Surrogate-model predictions for real and hypothetical materials (not first-principles results).

| Compound | Symmetry | Theory | Estimated band gap [eV] |
|---|---|---|---|
| LaAgInTa | #47 | ML-r2SCAN meta-GGA | 0.00 |
| In2GeSe2 | #164 | ML-r²SCAN+rVV10 | 0.38 |